* (111)-oriented Zr2Ir6Ga surface (Fm-3m, No. 225): an ML model of the study of adsorption in HSE06+D4 (starting from r2SCAN's structures) adsorption energy of H by HSE06+D4 -1.11 eV
* BiTiGeO6 (P-31c), (10-12) surface: ML-r²SCAN adsorption energy of H2O by r2SCAN -0.94 eV
* (11-23)-oriented Zr2Cu surface (R3m, No. 160): ML-RPBE adsorption energy of O by RPBE -3.04 eV
* (001)-oriented Ta6BIr2W4CN6 surface (P4/nmm, No. 129): ML-BEEF-vdW, on RPBE's structures adsorption energy of H by BEEF-vdW -0.30 eV
* (11-22)-oriented LaTa2Al6 surface (P6/mmm, No. 191): ML-r²SCAN adsorption energy of CO by r2SCAN -2.08 eV
* MoCu4Si3 (P4/mmm), (211) surface: ML-r²SCAN adsorption energy of Cl by r2SCAN -1.41 eV
* V2SnSb21Mo10 (Pn-3m), (321) surface: ML-RPBE adsorption energy of H by RPBE -0.10 eV
* (20-1)-oriented MgTi2Be3B3 surface (C2/m, No. 12): an ML model of the study of adsorption in HSE06+D4 (starting from r2SCAN+rVV10's structures) adsorption energy of S by HSE06+D4 -3.28 eV
* (100)-oriented IrPdRu2O8 surface (P2/m, No. 10): an ML model of the study of adsorption in HSE06+D4 (starting from r2SCAN's structures) adsorption energy of S by HSE06+D4 -0.12 eV
* ZrGaAl (Pnma), (101) surface: ML-RPBE adsorption energy of N by RPBE -1.48 eV
* (221)-oriented Li2AcCu9 surface (P4/mbm, No. 127): ML-r²SCAN adsorption energy of H by r2SCAN -0.56 eV
* (011)-oriented AgAlF6 surface (P-1, No. 2): ML-RPBE adsorption energy of H by RPBE -1.71 eV